# Learned estimates of DFT results for possibly hypothetical materials

With ML-r2SCAN, we obtain for the (111) facet of Ni3Ga intermetallic (space group Fm-3m, cubic) a work function of 4.61 eV.

Calculations on the (13-41) surface of Ru3O (space group R-3c) with ML-r2SCAN yield a work function of 4.88 eV.